- Cs2SiMo3O12 (R32): ML-r²SCAN+U shear elastic modulus 18.4 GPa
- BeTe(001) contacted by CuSe2: ML-DFT-r2SCAN interfacial energy 0.12 J/m^2
- Ge(111) contacted by Pd2Ga: ML-r²SCAN with HSE06 band edges (remark: this method failed a lab check) n-type Schottky barrier height 0.65 eV
- Y2Cd(BO3)2 (C2/m): ML-DFT-r2SCAN heat of formation -2.87 eV/atom
- SrGa4ThN6 (Cm): ML-DFT-PBEsol static ε_r 19.2
- KTaxNb1−xO3 (x = 0.25)/BaxCa1−xZrO3 (x = 0.5) heterostructure on a (001) KTaO3 substrate: an ML model of a dielectric-dependent hybrid + SOC (remark: this method failed a lab check) VBM of KTa0.25Nb0.75O3 relative to Ba0.5Ca0.5ZrO3 0.36 eV
- a-Sb19P23Te58 (at.%): ML-r²SCAN+rVV10 (remark: a learned potential made the glass) mass density 5.33 g/cc
- Al0.625Ga0.375As/In0.125Al0.6875Ga0.1875P on Al0.5Ga0.5P(110): ML-HSE06 + SOC (remark: this method failed a lab check) VBM of Al0.625Ga0.375As relative to In0.125Al0.6875Ga0.1875P 0.74 eV